Estimates for ideal, clean interfaces

tetragonal CaWO4(001)/cubic NaCl(110) interface / ML-estimated r2SCAN+rVV10 / ideal work of separation (W_sep): 0.33 J/m^2
trigonal Pr2O2S(0001)/trigonal SrMg2Sb2(0001) interface / ML-estimated r2SCAN+rVV10 / ideal work of separation (W_sep): 0.91 J/m^2